Properties predicted by machine learning for materials that may not exist:

| Formula | Space group | Method | Result |
|---|---|---|---|
| Na5C4S2 | P-3m1, #164 | ML-r²SCAN | intraband plasma energy at the r2SCAN level 2.4 eV |
| YScCu2Sn2 | P-43m | ML-r²SCAN | unscreened plasma frequency 1.5 eV |
| YScCoIrPt12 | P4/mmm, #123 | ML-r²SCAN | unscreened plasma frequency 3.9 eV |
| YCo2GeP | I4mm, #107 | ML-r²SCAN | unscreened plasma frequency 4.2 eV |
| Y3Hf4In4 | Immm, #71 | ML-r²SCAN | unscreened plasma frequency 2.1 eV |
| Sr4Ge2Te4P6Pd8Pt | P1, #1 | ML-r²SCAN | unscreened plasma frequency 2.7 eV |
| La3CoSn7 | Amm2, #38 | ML-r²SCAN | unscreened plasma frequency 2.6 eV |
| BaSi3La | I4mm, #107 | ML-r²SCAN | unscreened plasma frequency 3.2 eV |
| TiAl3 | P63/mmc | ML-r²SCAN | unscreened plasma frequency 4.2 eV |
| Zr3TaNbIn2Cu5 | P4/mmm | ML-r²SCAN | unscreened plasma frequency 3.3 eV |
| SmHf2Ge2 | I4/mmm, #139 | ML-r²SCAN | unscreened plasma frequency 3.5 eV |
| La12In2Co5Rh5 | C2/m, #12 | ML-r²SCAN | unscreened plasma frequency 1.7 eV |
| Zr3TaP2 | Cmcm | ML-r²SCAN | unscreened plasma frequency 3.2 eV |
| Mg16MnAl12 | Cm, #8 | ML-r²SCAN | intraband plasma energy at the r2SCAN level 3.4 eV |
| EuCu2Al3 | P6/mmm, #191 | ML-r²SCAN | unscreened plasma frequency 4.0 eV |
| SmIrGaTl | Cmc21 | ML-r²SCAN | unscreened plasma frequency 3.9 eV |
| Hf2TiNbC4 | P2/m, #10 | ML-r²SCAN | unscreened plasma frequency 5.2 eV |
| SrP2Bi3 | Pmc21 | ML-r2SCAN+rVV10 | unscreened plasma frequency 2.9 eV |
| Y3Cd3In3Cu8Ag | P-43m, #215 | ML-r²SCAN | intraband plasma energy at the r2SCAN level 4.6 eV |
| PdTe | P4_2/mmc, #131 | ML-r2SCAN+rVV10 | unscreened plasma frequency 2.9 eV |
| MnAgAl12 | Amm2, #38 | ML-r²SCAN | unscreened plasma frequency 3.9 eV |
| NbNi9Sb2 | P4/mmm, #123 | ML-r²SCAN | unscreened plasma frequency 2.5 eV |
| Y2CaHfAs4 | P2_1/m, #11 | ML-r²SCAN | unscreened plasma frequency 1.7 eV |
| La8GeTe4S3 | R-3m, #166 | ML-r2SCAN+rVV10 | unscreened plasma frequency 2.6 eV |